Surrogate-model predictions

- P63/mcm Ta5N6(10-10) on I-42d CuBS2(101): estimated r²SCAN+rVV10 (remark: this method failed a lab check: work of separation) interfacial work of separation 2.73 J m-2